formula  functional  remark  work of interfacial separation per unit area [J/m²]
SiO2(111) (α-cristobalite type) with a La(001) overlayer  ML-r2SCAN+rVV10  this method failed a lab check  1.70
AgMg(110) on TiO2(101) (rutile structure)  ML-r2SCAN+rVV10  this method failed a lab check  1.37
zircon-structured HfSiO4(100) with a Pd(111) overlayer  ML-r2SCAN+rVV10  this method failed a lab check  1.01
Au(001) on CaZrO3(001) (orthorhombic perovskite structure)  ML-r2SCAN+rVV10  this method failed a lab check  0.92